* AgNbO3/LaAlO3 on BaTiO3(001): an ML model of a dielectric-dependent hybrid + SOC (remark: this method failed a lab check) electron barrier from AgNbO3 into LaAlO3 2.3 eV
* β-Al0.75In0.25GaO3/β-Al0.5In0.25Ga1.25O3 heterostructure grown on β-Al0.5Ga1.5O3(−201): an ML model of a dielectric-dependent hybrid + SOC (remark: this method failed a lab check) electron barrier from β-Al0.75In0.25GaO3 into β-Al0.5In0.25Ga1.25O3 -0.2 eV
* Sr0.5Pb0.5SnO3/NaSbO3 heterostructure grown on AgNbO3(001): an ML model of a dielectric-dependent hybrid + SOC (remark: this method failed a lab check) electron barrier from Sr0.5Pb0.5SnO3 into NaSbO3 -1.6 eV
* LaScO3/PbTiO3 on PbHfO3(001): an ML model of a dielectric-dependent hybrid + SOC (remark: this method failed a lab check) electron barrier from LaScO3 into PbTiO3 -2.7 eV